Machine-learning estimates (not simulated directly):

formula; symmetry; case; theory; remark; result
InAg2Pd5Au6; Pmm2; -; ML-DFT (r2SCAN); -; mean ε2 over 800–2500 nm (interband only, no Drude term) 29.8
Sr4Ca3; I4/mmm; -; ML-DFT (r2SCAN); -; stiffness coefficient c33 17 GPa
CaNd2GaCoW2O12; P21/c; -; ML-r2SCAN+U shifted to the HSE06 gap; -; RI at 589 nm 2.35
Ba3InSe4Br; I4/mcm; substitutional palladium on the indium site, defect formation energy minimized over growth conditions; ML-r2SCAN+rVV10 with HSE06 band edges; further charges may be stable; formation energy E_f of the defect with charge 0 for a Fermi level at the top of the valence band 1.24 eV
Tl3ZnHg2F9; P-3m1; -; ML-DFT (r2SCAN); -; ΔH_f (incl. SOC) -1.92 eV atom⁻¹
Dy2Ge2Te5; R3m; at 300 kelvin; ML-r2SCAN+rVV10; -; τ_median of heat-conducting phonons 12.7 ps
Pt4AuZn8; Pmm2; -; ML-DFT (r2SCAN); -; Q_LSP (−ε′/ε″) at 633 nm 0.68
CsPb2Br5; I4/mcm; -; ML-r2SCAN+rVV10 shifted to the HSE06 gap; -; estimated absorption onset energy minus bandgap 0.222 eV
SnGe2Si; I-42d; -; ML-DFT (r2SCAN); -; absolute value of the hydrostatic piezoelectric charge coefficient 0.01 pC/N
NiInNaF6; P312; -; ML-r2SCAN+U shifted to the HSE06 gap; -; Δn(589 nm) 0.0250
RbCuCeSe3; Cmcm; -; ML-r2SCAN+rVV10 shifted to the HSE06 gap; -; RI at 589 nm 3.39
Sr2Ag2Sn; C2/c; -; ML-DFT (r2SCAN); -; absorptive part ε_2 of the complex permittivity for 633 nm light 18.3
Cd2TeO5; C2/c; -; ML-DFT (r2SCAN); -; polaron effective mass m_p* (holes) 6.3 m_0
K6SeO6; R-3; -; ML-DFT (r2SCAN); -; electronic zero-frequency reflectivity R(0) 0.0674
InAlSb2; P-4m2; substitutional copper on the indium site; ML-r2SCAN+rVV10 with HSE06 band edges; further charges may be stable; (0/−1) CTL below the CBM 1.16 eV
Na2Ca3Co3N2O3; Cmmm; -; ML-DFT (r2SCAN); -; largest local moment 1.75 μ_B